Machine-learning estimates, not calculations

1. ZrGe(001) with a hexagonal Co(10-10) overlayer: ML-estimated r²SCAN+rVV10 W_sep 3.12 J/m2